Surrogate-model predictions

1. h-BN [P63/mmc], first-neighbour pair formed by B on the N sublattice and As on the N sublattice: ML-predicted HSE06 (remark: shallow levels aren't counted) (0/-1) level measured from the valence band maximum 3.85 eV
2. 2H-WS2 [P63/mmc], Al on the W sublattice directly beside the C_S substitutional defect: ML-HSE06 (remark: shallow levels aren't counted) ε(-1/-2) − E_V 0.83 eV
3. alpha-Al2O3, Ba on Al's site next to Zn on Al's site: ML-predicted HSE06 (remark: shallow levels aren't counted) thermodynamic +2/+1 level above the valence band 0.5 eV
4. monoclinic HfO2, Re occupying one Hf site paired with Ta substituting for Hf at nearest-neighbour distance: ML-HSE06 (remark: shallow levels aren't counted) -1/-2 charge-state transition energy above the VBM 5.04 eV
5. 4H-SiC [P63mc], single Si atom replacing C directly beside substitutional Mg on the Si site: surrogate HSE06 (remark: shallow levels aren't counted) ε(+5/+3) above the valence band maximum 0.1 eV
6. anatase TiO2, N in place of one O atom next to a Cu_i interstitial: ML-HSE06 (remark: shallow levels aren't counted) ε(+6/+1) above the valence band maximum 2 eV
7. α-quartz SiO2 [P3221], nearest-neighbor pair of a C atom at an interstitial site and Ga substituting for Si: ML-predicted HSE06 (remark: shallow levels aren't counted) E(0/-1) − E_VBM 4.79 eV
8. diamond cubic Si [Fd-3m], Fe on Si's site next to interstitial H: estimated HSE06 (remark: shallow levels aren't counted) ε(+1/0) − E_V 0.69 eV
9. β-Si3N4, C_N-K_i pair: surrogate HSE06 (remark: shallow levels aren't counted) position of the 0/-2 level above the VBM 5.39 eV
10. rutile SnO2, Se-on-O substitution and Nb occupying one Sn site on neighbouring sites: ML-estimated HSE06 (remark: shallow levels aren't counted) energy of the +3/+1 transition above the valence band top 0.76 eV
11. wurtzite GaN, one Ga atom in place of a host N atom paired with one P atom in place of a host N atom at nearest-neighbour distance: ML-estimated HSE06 (remark: shallow levels aren't counted) 0/-1 level relative to the VBM 2.7 eV
12. wurtzite ZnO [P63mc], Ge-on-Zn substitution as a nearest neighbour of Se occupying one O site: ML-predicted HSE06 (remark: shallow levels aren't counted) +2/+1 charge-state transition energy above the VBM 2.25 eV
13. monoclinic ZrO2, P on the O sublattice adjacent to substitutional Al on the Zr site: surrogate HSE06 (remark: shallow levels aren't counted) +6/+4 level relative to the VBM 1.38 eV
14. 2H-MoS2, La-on-Mo substitution immediately neighbouring Sr substituting for Mo: estimated HSE06 (remark: shallow levels aren't counted) transition level above valence band (0/-1) 0.46 eV
15. wurtzite AlN, substitutional Si on the N sublattice beside Li substituting for Al: ML-estimated HSE06 (remark: shallow levels aren't counted) +3/+2 level relative to the VBM 1.46 eV
16. cubic Y2O3 [Ia-3], Te substituting for O paired with a Co_i interstitial: ML-estimated HSE06 (remark: shallow levels aren't counted) position of the +4/+3 level above the VBM 0.88 eV
17. SiGe, ordered as zinc blende (the real alloy is random), O on Ge's site next to a vacancy of Ge: ML-estimated HSE06 (remark: shallow levels aren't counted) position of the +1/0 level above the VBM 0.2 eV
18. hafnon, HfSiO4, Al_Hf-Mg_Hf complex: ML-predicted HSE06 (remark: shallow levels aren't counted) -1/-2 level, VBM-referenced 1.6 eV
19. hexagonal La2O3 [P-3m1], substitutional C on the O sublattice next to a Ni interstitial: ML-estimated HSE06 (remark: shallow levels aren't counted) transition level above valence band (+4/+2) 2.8 eV
20. InGaZnO4 [P2/m], first-neighbour pair formed by a single As atom replacing O and the In vacancy, an ordered alloy: estimated HSE06 (remark: shallow levels aren't counted) +2/+1 thermodynamic level (from VBM) 1.87 eV
21. zinc-blende GaP [F-43m], I_P substitutional defect with the Si-on-P substitution as its nearest neighbour: ML-predicted HSE06 (remark: shallow levels aren't counted) E(+1/-1) − E_VBM 2.15 eV
22. C [Fd-3m], nearest-neighbour configuration of a single N atom replacing C and substitutional Ga on the C site: ML-predicted HSE06 (remark: shallow levels aren't counted) -1/-2 charge-state transition energy above the VBM 5.23 eV
23. zinc-blende InP, complex of O on the P sublattice and one C atom in an interstitial position at nearest-neighbour separation: estimated HSE06 (remark: shallow levels aren't counted) ε(+2/+1) − E_V 0.08 eV
24. zinc-blende ZnSe [F-43m], As occupying one Zn site paired with P at a site normally held by Zn at nearest-neighbour distance: surrogate HSE06 (remark: shallow levels aren't counted) E(+2/+1) − E_VBM 1.29 eV
25. quartz-type GeO2, Al substituting for Ge adjacent to a single F interstitial: ML-HSE06 (remark: shallow levels aren't counted) -1/-2 ionization level above the VBM 3.14 eV
26. germanium, single Ge interstitial in the first coordination shell of a single Cr interstitial: ML-estimated HSE06 (remark: shallow levels aren't counted) transition level above valence band (+2/+1) 0.15 eV
27. tetragonal SrTiO3, substitutional Na on the Sr site immediately neighbouring the Cd_Sr substitutional defect: estimated HSE06 (remark: shallow levels aren't counted) transition level above valence band (0/-1) 0.45 eV
28. fluorite CeO2, Nb_Ce-Y_Ce pair: ML-predicted HSE06 (remark: shallow levels aren't counted) transition level above valence band (+1/0) 0.72 eV
29. β-Ga2O3, K-on-Ga substitution in the first coordination shell of a single Sr atom replacing Ga: surrogate HSE06 (remark: shallow levels aren't counted) (0/-1) level measured from the valence band maximum 1.18 eV
30. CuAu-type InGaAs2, Fe on In's site next to P on As's site, an ordered alloy: ML-predicted HSE06 (remark: shallow levels aren't counted) thermodynamic 0/-1 level above the valence band 0.39 eV
31. α-SnO, substitutional Ti on the Sn sublattice beside N substituting for O: ML-estimated HSE06 (remark: shallow levels aren't counted) (0/-1) level measured from the valence band maximum 0.23 eV
32. HfZrO4 [Pc], complex of Al on the Zr site and a Mn atom at an interstitial site, an ordered alloy: ML-HSE06 (remark: shallow levels aren't counted) (+5/+4) level measured from the valence band maximum 0.83 eV